Estimated by a model fitted to DFT

estimated HSE06 run on monoclinic HfO2 [P21/c], Ag on Hf's site next to interstitial Na (remark: shallow levels aren't counted) finished: (0/-1) CTL above the VBM = 1.43 eV
estimated HSE06 run on ordered Hf0.5Zr0.5O2 [No. 7], Si dopant on a Hf site next to a Ca dopant on a Zr site, chemically ordered alloy (remark: shallow levels aren't counted) finished: (0/-2) CTL above the VBM = 1.49 eV
ML-estimated HSE06 run on beta-gallia, S dopant on an O site next to an Ag dopant on a Ga site (remark: shallow levels aren't counted) finished: (+4/+2) CTL above the VBM = 1.62 eV
estimated HSE06 run on 4H-carborundum [No. 186], I dopant on a Si site next to a F dopant on a C site (remark: shallow levels aren't counted) finished: (-1/-2) CTL above the VBM = 3.08 eV